Approximate values from a learned model for materials that may not exist

formula  space group  method  remark  top zone-centre optical mode [cm⁻¹]
FrLiPbO3  P21/m  ML-r²SCAN  without LO-TO splitting  577
Zn12GaCo3Pt2  Fm-3m, #225  ML-r²SCAN  without LO-TO splitting  277
SrY2Te4  I-42d, #122  ML-r2SCAN+rVV10  without LO-TO splitting  160
Tl2NiF6  Fm-3m, #225  ML-r2SCAN+U  without LO-TO splitting  512
Co2W2Se7  P21/c  ML-r2SCAN+U  without LO-TO splitting  326
In8As  I4/mmm, #139  ML-r2SCAN+rVV10  without LO-TO splitting  130
Ba3YGa2O8  C2/m, #12  ML-r2SCANh  without LO-TO splitting  782
CuInSnS4  I-4, #82  ML-r2SCAN+rVV10  without LO-TO splitting  347